Q: What does an ML model of a dielectric-dependent hybrid+SOC give for the junction between β-(InₓGa₁₋ₓ)₂O₃ (x = 0.125) and β-AlGaO₃ on β-Al₁.₂₅In₀.₅Ga₀.₂₅O₃(001) (remark: this method failed a lab check)?
A: The hole barrier from the first layer into the second is 0.08 eV.

Task: estimate the ML model of a dielectric-dependent hybrid+SOC result for β-Al0.25In0.25Ga1.5O3/β-Al0.75Ga1.25O3 on β-Al1.25Ga0.75O3(010) (remark: this method failed a lab check).
Answer: hole barrier from the first layer into the second 0.06 eV

Q: What does an ML model of a dielectric-dependent hybrid+SOC give for the junction between β-AlInₓGa₁₋ₓO₃ (x = 0.5) and β-Al₀.₅In₀.₂₅Ga₁.₂₅O₃ on β-Al₀.₂₅In₀.₂₅Ga₁.₅O₃(001) (remark: this method failed a lab check)?
A: The hole barrier from the first layer into the second is -0.09 eV.

Task: estimate the ML model of a dielectric-dependent hybrid+SOC result for β-Al0.5In0.25Ga1.25O3/β-Al1.5Ga0.5O3 on β-Ga2O3(010) (remark: this method failed a lab check).
Answer: hole barrier from the first layer into the second 0.23 eV

Q: What does an ML model of a dielectric-dependent hybrid+SOC give for Ba0.5Sr0.5Hf0.25Sn0.75O3/Ba0.5Sr0.5Zr0.25Hf0.75O3 on PbHfO3(001) (remark: this method failed a lab check)?
A: The hole barrier from the first layer into the second is -0.09 eV.

Task: estimate the ML model of a dielectric-dependent hybrid+SOC result for the junction between β-(AlₓGa₁₋ₓ)₂O₃ (x = 0.625) and β-Ga₂O₃ on β-Al₀.₇₅In₀.₂₅GaO₃(2̄01) (remark: this method failed a lab check).
Answer: hole barrier from the first layer into the second -0.27 eV

Q: What does an ML model of a dielectric-dependent hybrid+SOC give for the junction between KTaₓNb₁₋ₓO₃ (x = 0.75) and Ba₀.₅Sr₀.₅Sn₀.₇₅Ge₀.₂₅O₃ on BaSnO₃(001) (remark: this method failed a lab check)?
A: The hole barrier from the first layer into the second is 0.29 eV.

Q: What does an ML model of a dielectric-dependent hybrid+SOC give for NaNbO3/PbTiO3 on NdGaO3(001) (remark: this method failed a lab check)?
A: The hole barrier from the first layer into the second is -1.41 eV.

Q: What does an ML model of a dielectric-dependent hybrid+SOC give for the junction between BiGaO₃ and CaₓPb₁₋ₓTiO₃ (x = 0.5) on K₀.₅Ag₀.₅NbO₃(001) (remark: this method failed a lab check)?
A: The hole barrier from the first layer into the second is -0.32 eV.

Task: estimate the ML model of a dielectric-dependent hybrid+SOC result for K0.5Na0.5TaO3/Ba0.5Pb0.5Hf0.75Ti0.25O3 on KTa0.75Nb0.25O3(001) (remark: this method failed a lab check).
Answer: hole barrier from the first layer into the second -0.84 eV

Q: What does an ML model of a dielectric-dependent hybrid+SOC give for SrSnO3/KTaO3 on SrTiO3(001) (remark: this method failed a lab check)?
A: The hole barrier from the first layer into the second is -0.37 eV.

Q: What does an ML model of a dielectric-dependent hybrid+SOC give for β-Al0.25Ga1.75O3/β-Ga2O3 on β-Al0.75In0.5Ga0.75O3(001) (remark: this method failed a lab check)?
A: The hole barrier from the first layer into the second is 0.01 eV.